Estimates, from a fitted model

For each compound: ML-estimated atomic volume [Å³]; ML-estimated Debye temperature [K]; ML-estimated Young's modulus [GPa]
Na2TeBr6: 32 140 17.5
Ba3Co7Sn5: 21 240 85
NaCaScGe2O7: 13.2 450 102
H2Ru2O7: 11.4 320 56
Li2Na2Sm4Ta2S13: 22 250 61
In2EuO4: 13.6 380 159
Cs2RbFeF6: 19.5 230 37.3
CoMo3S4 (space group P-1): 16.4 340 124
LuGa5Fe: 16.8 330 142
AgBiO2: 17.5 190 53
NdHS0.01O0.99: 14.2 380 132
H10Ru2C4Cl8O3: 15.3 200 15.2
Gd2O7SiZn2: 12.3 420 146
Cs3Mn2O9: 19.7 180 21.4
Cr2H8SeC3Cl4O2 (space group P21/c, #14): 14.2 230 18.6
Rb2La2B2IrO10: 14.5 320 82
DyTe2FeClO6: 16.1 280 67
Na0.75K3.25HgAs2: 36 170 21.1
BaNdO3: 17.3 330 122
AgTl2RhF6: 16.0 180 38.6
HoNi3B: 12.3 370 192
SrHgPb: 30 150 49.8
LaY2N2Br3: 23 230 58
H2SC2ClF3: 13.9 190 10.0